Estimates for ideal, clean interfaces

compound & functional & remark & ideal work of separation (W$_{sep}$) [J m⁻²] \\
\hline
Sm(0001) with a Ni$_2$Si(100) overlayer & ML-predicted r2SCAN+rVV10 & - & 3.43 \\
YPt$_2$(111) with a HoHg(110) overlayer & ML-predicted r2SCAN+rVV10 & - & 3.02 \\
TiB(001) with a TiAl$_3$(001) overlayer & ML-predicted r2SCAN+rVV10 & - & 3.89 \\
SrSe(100) with a NdTe(100) overlayer & ML-predicted r2SCAN+rVV10 & this method failed a lab check: work of separation & 0.89 \\
AlGaN$_2$(100) [wurtzite (11-20)] with a Ti$_3$InN(100) overlayer & ML-predicted r2SCAN+rVV10 & this method failed a lab check: work of separation & 2.51 \\
TaTe$_2$(20$\bar{1}$) with an Yb(100) overlayer & ML-predicted r2SCAN+rVV10 & - & 1.63 \\
Pnma CaZrO3(100) on Fm-3m Rb2Se(110) & ML-predicted r2SCAN+rVV10 & - & 0.88 \\
Im-3m V(111) on Pnma LaGaO3(110) & ML-predicted r2SCAN+rVV10 & this method failed a lab check: work of separation & 2.51 \\